Machine-learning estimates, not calculations

When Nbᵢ migration in θ-aluminum oxide (q=+1) is calculated with ML-estimated r2SCAN, the migration barrier is 0.73 eV.